Surrogate-model predictions

{"compound": "4H-silicon carbide", "system": "B_C–Au_C complex", "method": "ML-HSE06", "remark": "shallow levels aren't counted", "ε(1+/2+) − E_v [eV]": 0.09}
{"compound": "theta-aluminum oxide", "system": "Y_Al–W_Al complex", "method": "ML-estimated HSE06", "remark": "shallow levels aren't counted", "ε(1−/0) − E_v [eV]": 5.72}
{"compound": "baddeleyite (zirconium dioxide)", "system": "Mg_Zr–As_Zr complex", "method": "estimated HSE06", "remark": "shallow levels aren't counted", "ε(1−/1+) − E_v [eV]": 1.32}
{"compound": "ZrSiO₄ (zirconium orthosilicate)", "space_group": "I4₁/amd", "system": "V_Zr–Ga_Si complex", "method": "ML-HSE06", "remark": "shallow levels aren't counted", "ε(1−/0) − E_v [eV]": 1.47}
{"compound": "β-Ga2O3", "space_group": "C2/m", "system": "Sr on Ga's site next to Ta on Ga's site", "method": "ML-predicted HSE06", "remark": "shallow levels aren't counted", "ε(0/1+) − E_v [eV]": 3.8}
{"compound": "h-boron nitride", "system": "Cᵢ–Ga_B complex", "method": "ML-HSE06", "remark": "shallow levels aren't counted", "ε(1+/2+) − E_v [eV]": 0.63}
{"compound": "quartz-type germania", "system": "Fᵢ–Sn_Ge complex", "method": "ML-predicted HSE06", "remark": "shallow levels aren't counted", "ε(0/1+) − E_v [eV]": 0.79}
{"compound": "HfO₂ (hafnia)", "space_group": "Pca2₁", "system": "Cuᵢ–Sr_Hf complex", "method": "ML-predicted HSE06", "remark": "shallow levels aren't counted", "ε(1−/0) − E_v [eV]": 2.69}
{"compound": "GaN (gallium(III) nitride)", "system": "Gaᵢ–Fᵢ complex", "method": "surrogate HSE06", "remark": "shallow levels aren't counted", "ε(0/2+) − E_v [eV]": 2.57}
{"compound": "HfZrO₄ (HZO)", "space_group": "Pc", "system": "Zn_Hf–Sc_Hf complex, atomically ordered alloy", "method": "ML-HSE06", "remark": "shallow levels aren't counted", "ε(3−/1−) − E_v [eV]": 1.49}
{"compound": "cubic scandia", "system": "Scᵢ–Ge_Sc complex", "method": "estimated HSE06", "remark": "shallow levels aren't counted", "ε(2−/1−) − E_v [eV]": 5.3}
{"compound": "AlN (aluminum nitride)", "system": "Sc_Al–Mg_Al complex", "method": "surrogate HSE06", "remark": "shallow levels aren't counted", "ε(1−/0) − E_v [eV]": 0.72}